Estimated by a model fitted to DFT

With ML-r2SCAN+rVV10, we obtain for a film of orthorhombic Nb3B4(001) on cubic LuNiSb(110) (remark: this method failed a lab check: work of separation) a work of separation of 2.9 J/m².